Surrogate-model predictions for materials that may not exist (not simulated directly)

When Cd6N3HI2 (P-3m1) is calculated with ML-hybrid DFT (HSE06), the predicted band gap is 1.13 eV.
We ran ML-GW (G0W0@r2SCAN) on Pu2Fe3Ag6SnSe12 (P-1) and found that its predicted band gap is 0.61 eV.